However they are worded, all statements below give machine-learned estimates of the named method's results, not calculations or measurements. Some random noise has been added.

The value we adopt for the estimated HSE06 neutral complex binding energy of the first-neighbour pair formed by one C atom in an interstitial position and an interstitial Na atom in Si (Fd-3m) is about 0.9 eV.
What does estimated HSE06 give for the neutral-pair binding energy of the first-neighbour pair formed by the Au-on-Si substitution and the Cd_Ge substitutional defect in SiGe, ordered as zinc blende (the real alloy is random)? 1.4 eV.
With exchange and correlation described by estimated HSE06, the defect-defect binding energy for one H atom in an interstitial position next to Pt at a site normally held by Si in SiGe, ordered as zinc blende (the real alloy is random) (remark: all defects neutral) is about 2.00 eV.
The trap binding energy (last interstitial only, all species neutral, positive if trapped) for one B atom in an interstitial position added to the vacancy-dopant cluster B2V in Ge (Fd-3m), according to estimated HSE06, is 5.26 eV.
The predicted incremental binding energy (separate cluster and interstitial minus the combined complex, all neutral) for the complex formed when one O atom in an interstitial position joins a complex of one vacancy and four N on adjoining lattice sites in silicon, using estimated HSE06, is about -1.3 eV.
Within the estimated HSE06 approximation, the overall binding energy for the dopant-decorated vacancy C3ZnV in germanium (remark: all defects neutral) takes the value 1.4 eV.
For reference, the estimated HSE06 pairwise binding energy for a defect pair in germanium with interstitial N next to one Cr atom in an interstitial position (remark: all defects neutral) is 2.38 eV.
The estimated HSE06 value of the neutral-state binding energy for interstitial Nb adjacent to an interstitial O atom in Si is 0.8 eV.
In the estimated HSE06 description of SiGe (F-43m) containing one Li atom in place of a host Ge atom and a single O atom replacing Ge as nearest neighbours, the neutral-state binding energy is 2.6 eV.
In this work, the neutral binding energy (referenced to the two isolated neutral defects, positive if pairing is favoured) for the Ca_Si substitutional defect and the Ru_i defect on neighbouring sites in SiGe, ordered as zinc blende (the real alloy is random) at the estimated HSE06 level is about 2.21 eV.
Our estimated HSE06 estimate of the defect-pair binding energy (all species neutral, positive for attraction) for a complex of a single In atom replacing Si and Ru at an interstitial site at nearest-neighbour separation in SiGe, ordered as zinc blende (the real alloy is random) is about 1.5 eV.
For the total binding energy (fully separated minus clustered, neutral charge states throughout) for the BiZn3V cluster in Si, the estimated HSE06 value is 7.5 eV.
For the stepwise interstitial binding energy of a vacancy with one Ga on neighbouring lattice sites in Si (Fd-3m) after capturing an interstitial Zr atom (remark: all defects neutral), estimated HSE06 yields 2.9 eV.
The entry for an interstitial Cl atom trapped by a vacancy decorated with one Al on adjacent substitutional sites in silicon records the estimated HSE06 attachment energy (one extra neutral interstitial joining a neutral cluster, positive if bound) as about 3.19 eV.
